Estimates, from a fitted model

# ML-estimated volume modulus [GPa]; ML-estimated enthalpy of formation from the elements [eV/atom]; ML-estimated average volume per atom [Å^3]; ML-estimated Vickers hardness H_V [GPa]
Tb4B3P3O18 152 -3.27 10.91 9.2
Cl2O16Se3 15.7 -0.38 15.18 1.71
Ta2GeC 243 -0.54 13.87 5.7
Mn3N4O9 45.4 -0.86 12.29 1.76
MnAl2Te4 32.7 -0.60 31.1 1.96
Mg2AlVO6 134 -2.97 10.31 10.4
Co3Au2Si 189 -0.07 13.12 5.3
In0.9405Ga0.0095Mn0.045Mg0.005CS3 26.4 -0.29 22.0 1.64
SnBrI 18.5 -0.66 33.7 0.445
ReRuCoPd 276 0.00 13.41 4.30
MnAlIn2 71 -0.06 19.21 2.60
HfTa2O7 174 -3.28 11.99 9.2
Be2Hg3Ge8N10 139 -0.23 12.90 10.9
Bi2Mo3Nd2O13 91 -2.34 14.04 5.1
YGaO4 177 -2.60 11.76 10.5
YEuO3 (C2/m) 146 -3.73 14.32 8.5
CuCrV 154 0.04 12.73 4.25
CeOsB2 (Pnma) 195 -0.62 13.13 17.0
EuNi3H2S5 47.0 -0.75 16.23 3.26
Li4CoPBrO3 46.1 -1.97 13.29 3.72
Mn2CS 110 -0.41 11.73 5.6
Rh4Fe 238 -0.05 13.53 1.92
Cs7Pt3Cl19 11.9 -1.51 30.0 0.94
Ag2I3Br 16.9 -0.27 32.8 0.479
La3Al5O12 154 -3.62 12.21 13.2
Pt2W3N 380 -0.27 13.58 11.0
MgI2H2O7 31.8 -1.01 12.93 2.67
Ca2AlGeN (P21/m) 71 -0.85 19.88 5.6
H2SO2 12.6 -0.89 11.42 1.16
GeS0.97Se0.03 (Fm-3m) 39.2 -0.32 20.8 1.35
Cu1.83Ni0.17O 118 -0.64 12.53 2.56
SbI 16.9 -0.20 37.5 0.68